Estimates for ideal, clean interfaces

Within surrogate r²SCAN+rVV10, an orthorhombic barium titanate (100)/cubic platinum diphosphide (100) junction is found to have a work of separation W_sep of 1.45 J m-2.
an orthorhombic BiTi₈O₇ (010)/fcc silver (111) junction was studied in surrogate r²SCAN+rVV10, where its work of separation W_sep equals 1.31 J m-2.